Output of a DFT surrogate for materials that may not exist (not calculations)

| formula | space group | method | valence-band hole effective mass [m_0] |
|---|---|---|---|
| CaCdMgF6 | P-1 | ML-r2SCAN+U | 9.3 |
| Ga3LuO6 | No. 14 | ML-r2SCAN+rVV10 | 5.0 |
| Na2O7OsV2 | No. 12 | ML-r2SCAN+U | 2.27 |
| BiK5O6 | No. 12 | ML-r2SCAN | 12.0 |